formula, symmetry, functional, result
Rh₃Ni₂Pd₂, "Cmmm, No. 65", ML-r2SCAN meta-GGA, sunlight absorbed by an opaque piece 22 %
Sr₈La₄Ni₉Pt₃, "I4̄m2, No. 119", ML-r2SCAN meta-GGA, least unscreened plasma energy over polarisations 1.5 eV
K3VO3Se, R3c, ML-r2SCAN meta-GGA, electron mass (in the ab plane) 12 m_e
LaAl4GaCuTcPd, P4/nmm, ML-r2SCAN meta-GGA, cohesive energy 4.5 eV/atom